ML estimates for materials that may not exist.

Within ML-HSE06, Ho on Rh's site in HoRhO3 [P21/m] (remark: further charges may be stable; 4f levels left out) is found to have a transition level above valence band (0/-1) of 2.50 eV.
Zn on Se's site in MgZn7Se8 [F-43m] was studied in ML-DD-RSH-CAM (remark: further charges may be stable), where its transition level above valence band (0/-1) equals 2.87 eV.
Ga incorporated on the Ge sublattice in calcium metagermanate [R-3] was studied in ML-r²SCAN with HSE06 band edges (remark: further charges may be stable), where its transition level above valence band (0/-1) equals 1.50 eV.
Within ML-r²SCAN+rVV10 with HSE06 band edges, I incorporated on the Te sublattice in ordered Ba₀.₅Ca₀.₅Te₂ [P4/nbm] (remark: further charges may be stable) is found to have a transition level above valence band (0/-1) of 0.25 eV.
An In vacancy in Ag₂BIn₂S₇Sc [Pc] was studied in ML-HSE06 (remark: further charges may be stable), where its transition level above valence band (0/-1) equals 0.81 eV.
Cr incorporated on the Ti sublattice in CaO₅Ti₂ [Pnma] was studied in ML-HSE06 (remark: further charges may be stable), where its transition level above valence band (0/-1) equals 2.72 eV.
Within ML-r²SCAN with HSE06 band edges, Cl incorporated on the O sublattice in scandium tungstate [Pbcn] (remark: further charges may be stable) is found to have a transition level above valence band (0/-1) of 5.32 eV.
Within ML-r²SCAN+rVV10 with HSE06 band edges, Cu on Si's site in Cu2MgSiS4 [I-42m] (remark: further charges may be stable) is found to have a transition level above valence band (0/-1) of 0.90 eV.
Within ML-HSE06, Cr incorporated on the Ga sublattice in ordered In₀.₇₅Ga₀.₂₅N [Cm] (remark: further charges may be stable) is found to have a transition level above valence band (0/-1) of 1.48 eV.
Si incorporated on the vanadium sublattice in CuLi₂S₄V [P-42m] was studied in ML-r²SCAN with HSE06 band edges (remark: further charges may be stable), where its transition level above valence band (0/-1) equals 1.05 eV.
Within ML-r²SCAN with HSE06 band edges, a F vacancy in F₅GaSr [P2₁/c] (remark: further charges may be stable) is found to have a transition level above valence band (0/-1) of 6.43 eV.
Bi incorporated on the S sublattice in Ag₂CdGeS₄ [Pmn2₁] was studied in ML-DD-RSH-CAM (remark: further charges may be stable), where its transition level above valence band (0/-1) equals 1.54 eV.
A Ba-on-K antisite defect in BaBiK [F-43m] was studied in ML-r²SCAN with HSE06 band edges (remark: further charges may be stable), where its transition level above valence band (0/-1) equals 1.55 eV.
Co incorporated on the Mg sublattice in spinel magnesium scandium sulfide was studied in ML-r²SCAN with HSE06 band edges (remark: further charges may be stable), where its transition level above valence band (0/-1) equals 2.41 eV.
Within ML-r²SCAN with HSE06 band edges, a Mg-on-Cr antisite defect in Cr₄Mg₂O₁₈Si₅ [Cccm] (remark: further charges may be stable) is found to have a transition level above valence band (0/-1) of 1.57 eV.
Dy on Sr's site in Sr2GaGeN [P21/m] was studied in ML-HSE06 (remark: further charges may be stable; 4f levels left out), where its transition level above valence band (0/-1) equals 0.64 eV.